Estimates, from a fitted model

# ML-estimated shear modulus [GPa]; ML-estimated bulk modulus [GPa]; ML-estimated total thermal conductivity [W/(m K)]; ML-estimated volume per atom [Å^3]
Sm2Ge2O7 = 57 139 2.56 13.20
Ca₀.₈Cd₀.₂ZnSi₂O₆ = 61 110 3.30 11.28
cubic BiYb (Pm3̄m) = 21.3 57 8.7 30.7
hexagonal CaFeP (P6₃/mmc) = 48.4 73 5.1 17.71
calcium sulphite = 29.0 57 2.52 13.44
CIr = 137 311 53 10.64
AgAs₂Ga₃S₂ = 30.4 68 1.79 21.9
AgCrS₅Sb₂ = 19.8 39.2 0.73 21.5
Ta₂P₀.₆As₀.₄C = 143 260 25.7 13.54
YCo2NbP2O10 = 53 109 1.91 12.05
DyFSe = 39.8 74 3.73 20.6
Gd3Hg2 = 22.7 52 8.1 27.5
C₃Ge₆Nb₂Sc = 73 133 13.2 15.34
Co₄LaSi = 54 129 12.5 14.57
cubic Ni₃.₀₄Al₀.₈₀₉₆In₀.₀₇₀₄Ta₀.₀₈ (Pm3̄m) = 80 181 20.8 11.58
CaCe₂ = 11.6 19.7 11.6 39.1
Ba₀.₉₂Ni₄Sb₉.₃Sn₂.₇ = 42.0 78 12.7 23.5
AlVB = 139 178 33.5 10.97
C₄InPt₆Si = 49.7 191 12.3 13.64
yttrium zirconate = 92 167 2.21 13.08
Ag₀.₅K₀.₅AlO₂ = 34.4 86 2.68 14.14
AsBa₂O₆Tb = 80 144 3.17 14.47
Zr3Co4Si2 = 96 174 9.5 14.49
Mo0.98Cu0.02 = 120 263 120 15.46